Estimated by a model fitted to DFT

- monoclinic hafnium oxide in P21/c, Te_{i} diffusion, net charge 0: estimated r²SCAN migration barrier 2.09 eV